ML-r2SCAN with HSE06's shift predicts that amorphous Si$_{18.1}$Al$_{9.6}$B$_{5.3}$P$_{2.5}$O$_{64.6}$ (remark: a learned potential made the glass; this method failed a lab check) has an estimated Tauc band gap of 7.06 eV.